| crystal | space group | theory | elastic constant (C11) [GPa] |
|---|---|---|---|
| tetragonal Se₂AuGa₃Ti₄ | P4̄m2 | ML-r2SCAN meta-GGA | 167 |